Estimates, from a fitted model

# ML-estimated formation enthalpy [eV/atom]; ML-estimated total thermal conductivity [W/(m K)]; ML-estimated Young's modulus [GPa]; ML-estimated shear modulus G [GPa]
Rb2NaCeCl6 = -2.4 0.82 25.3 10
Co3Cu2 = 0.05 93 175 64
ScBr3 = -2.0 1.70 25.9 10
Pr0.9Hf0.1 = -0.08 6.9 41.6 16
Hf0.9Y0.1O1.943 = -3.9 3.16 236 90
LiBaN = -0.57 2.05 47.5 19
Ce2CoNi9 = -0.32 25.1 177 65
Rb2NaYBr6 = -2.1 0.64 21.0 8